formula	space group	case	functional	remark	result
La₃Ni₃Cu	Cmcm	-	ML-r²SCAN	-	compression modulus 69 GPa
ZrTa2Se6	P-31m	neutral Se vacancy, Se-rich	ML-r²SCAN	-	ΔE_f 3.0 eV
NaHf₂N₃ (011̄1) surface	P3̄m1	-	ML-r²SCAN	-	E_vac − E_VBM 4.2 eV
R-3m Ba2PCl(0001) on I-42d CuGaS2(101)	-	-	ML-r2SCAN+rVV10	this method failed a lab check	work of separation per unit area 0.6 J/m²
PbHf0.75Sn0.25O3/Ba0.5Pb0.5SnO3 on PbSnO3(001)	-	-	an ML model of a dielectric-dependent hybrid+SOC	this method failed a lab check	VBO (PbHf₀.₇₅Sn₀.₂₅O₃ − Ba₀.₅Pb₀.₅SnO₃) 0.8 eV
C₂H₈CoMoN₂O₄	P2₁/c	-	ML-r2SCAN+rVV10	-	rigidity modulus 12 GPa
cobalt in ruthenium at 450 K	-	-	ML-r²SCAN	-	ΔG_seg at grain boundaries -0.3 eV
a-(SiO₂)₀.₉₃(Bi₂O₃)₀.₀₇	-	-	ML-r2SCAN+rVV10	a learned potential made the glass	Young's modulus E 59 GPa
fcc Cu(110) on trigonal La₂O₃(0001)	-	-	ML-r2SCAN+rVV10	this method failed a lab check	work of separation per unit area 1.2 J/m²
BaSb2O6	Cmcm	(001) surface, from the bulk band edges	ML-r²SCAN	-	E_vac − E_VBM 5.5 eV
Sr₂Pd₂Zn (021) surface	C2/c	-	ML-RPBE	-	adsorption energy of atomic sulfur at the GGA-RPBE level -2.3 eV
SrSb₂O₄	C2/m	-	ML-r2SCAN+rVV10	-	rigidity modulus 18 GPa